# A fitted model's guesses (not calculations)

Calculations on the Ag_Zn defect in AgZn₂AlTe₄ (space group I4̄2m) (in the growth environment that most promotes this defect) with ML-r²SCAN+rVV10 with HSE06 band edges (remark: further charges may be stable) yield a defect formation energy at mid-gap of -0.17 eV.